LaTh4Mg6AlPt6 (P63/mmc) by ML-DFT-r2SCAN => absorptive part of the interband relative permittivity at 1.25 eV 30.9
Y4Cu4Si6Ag (Cmmm) by ML-DFT-r2SCAN => absorptive part of the interband relative permittivity at 1.25 eV 20.1